Read every value below as a machine-learned estimate of what the stated method would give, not as a calculation or measurement. Some random noise has been added.

The complex binding energy (isolated defects minus complex) for neutral pair from neutral constituents for an oxygen–tantalum defect pair (O_i–Ta_i) in cubic zinc telluride, according to estimated hybrid DFT (HSE06), is 3.2 eV.
The table lists the estimated hybrid DFT (HSE06) binding energy (energy cost of separating the pair) for neutral defects for Na$_{\mathrm{i}}$-Al$_{\mathrm{Ga}}$ in GaAs (gallium monoarsenide) as 0.3 eV.
With exchange and correlation described by estimated hybrid DFT (HSE06), the E_bind (positive if bound) for neutral defects for the (F_Se + Si_Se) complex in 2H-tungsten diselenide (#194) is 0.56 eV.
The entry for the C-Li pair (C(O)–Li(i)) in baddeleyite (ZrO2) records the estimated hybrid DFT (HSE06) binding energy (positive if bound) for neutral pair from neutral constituents as 2.8 eV.
In the estimated hybrid DFT (HSE06) description of a complex of Cr at an interstitial site and Zr substituting for Ti (Crᵢ–Zr_Ti) in rutile TiO₂, the pairing energy (positive means attraction) for neutral pair from neutral constituents is 0.49 eV.
Note that the estimated hybrid DFT (HSE06) pair binding energy (neutral defects, > 0 is attractive) for Sn replacing Zr next to Mg replacing Si in O4SiZr (I41/amd) is about 0.6 eV.
Modelling a defect pair of a zirconium-for-tungsten substitution and a bromine-for-selenium substitution in 2H-tungsten(IV) selenide with estimated hybrid DFT (HSE06), one finds that the binding energy for neutral defects (positive if bound) is 1.41 eV.
We consider the F_O–Al_i pair in rutile GeO2, for which the estimated hybrid DFT (HSE06) binding energy (positive if bound) for neutral pair from neutral constituents is -0.7 eV.
According to estimated hybrid DFT (HSE06), the binding energy (positive if they attract) (between neutral defects) for the Ni-Ni pair (Ni_i–Ni_i) in alpha-Al2O3 equals 0.9 eV.
The entry for the (Pt_Si–O_i) defect complex in beta-trisilicon tetranitride records the estimated hybrid DFT (HSE06) pairing energy for neutral pair from neutral constituents (energy released on pairing) as about 1.5 eV.
In the case of a zinc interstitial defect adjacent to chlorine incorporated on the oxygen sublattice (Zn(i)–Cl(O)) in MgO (Fm-3m, no. 225), the Eb (positive if bound) for neutral defects from estimated hybrid DFT (HSE06) is 0.22 eV.
Modelling Re on Sn's site next to interstitial vanadium in rutile SnO2 (P42/mnm) with estimated hybrid DFT (HSE06), one finds that the binding energy (positive if they attract) (between neutral defects) is 2.4 eV.
The entry for O_{i}-Zr_{i} in 2H-tungsten disulfide (P63/mmc, No. 194) records the estimated hybrid DFT (HSE06) E_bind (neutral pair from neutral constituents, energy cost of separating the pair) as about 1.1 eV.
Note that the estimated hybrid DFT (HSE06) binding energy (positive if they attract) (between neutral defects) for the manganese-oxygen pair (Mn$_\text{i}$–O$_\text{i}$) in cuprite dicopper oxide is 2.9 eV.
The pairing energy for neutral defects (isolated defects minus complex) obtained with estimated hybrid DFT (HSE06) for Be on Ga's site next to interstitial F in zinc-blende GaAs (F-43m) is 0.6 eV.
The binding energy (positive if they attract) (between neutral defects) that estimated hybrid DFT (HSE06) assigns to fluorine substituting for nitrogen adjacent to chlorine in an interstitial position in alpha-gallium(III) nitride is 5.1 eV.
Applied to the complex formed by Si incorporated on the Al sublattice and Se incorporated on the As sublattice in B3 aluminum arsenide, estimated hybrid DFT (HSE06) gives the Eb (neutral defects, positive means attraction) as about -0.03 eV.
